Estimates, from a fitted model

compound | ML-estimated hardness [gigapascals]
TaSi3: 12.2
Mg<sub>5</sub>Ge: 2.46
Cu<sub>4</sub>MgCdGe<sub>2</sub>Se<sub>8</sub>: 2.65
AlTa4S8: 7.0
Ta<sub>0.95</sub>W<sub>0.05</sub>C: 18.0
Ta<sub>0.6</sub>Ti<sub>0.4</sub>B<sub>2</sub>: 25.5
Cu3Mo: 3.38
Pt0.7Pd0.3: 0.76